1. tetragonal C16H18ClNO (space group No. 139): ML-r²SCAN (remark: without LO-TO splitting) highest Γ-point phonon frequency 3264 cm⁻¹
2. rhombohedral Li3 S3 Y1 (space group No. 166): ML-HSEsol (remark: without LO-TO splitting) highest Γ-point phonon frequency 432 cm⁻¹
3. YNbO4 (space group I41/amd): ML-r²SCAN (remark: without LO-TO splitting) highest Γ-point phonon frequency 883 cm⁻¹
4. cubic Cr1 Mn1 O6 Sr2 (space group No. 225): ML-r2SCAN+U (remark: without LO-TO splitting) highest Γ-point phonon frequency 753 cm⁻¹
5. tetragonal Fe1 Ga1 O6 Te1 (space group No. 102): ML-r2SCAN+U (remark: without LO-TO splitting) highest Γ-point phonon frequency 786 cm⁻¹
6. PrScO3 (space group Pm-3m): ML-r2SCANh (remark: without LO-TO splitting) highest Γ-point phonon frequency 635 cm⁻¹
7. rhombohedral Li7 Nb1 O6 (space group No. 146): ML-r2SCANh (remark: without LO-TO splitting) highest Γ-point phonon frequency 757 cm⁻¹
8. monoclinic Al6 La9 Ni3 Rh1 S27 (space group No. 4): ML-r²SCAN (remark: without LO-TO splitting) highest Γ-point phonon frequency 496 cm⁻¹